Neural-network predictions for materials that may not exist (not simulated directly).

- KLaYSe4 (C2/m, monoclinic): ML-r2SCAN+rVV10 bulk modulus 31.7 GPa
- TiPd6Ge5 (P2/m, monoclinic): ML-DFT-r2SCAN bulk modulus 144 GPa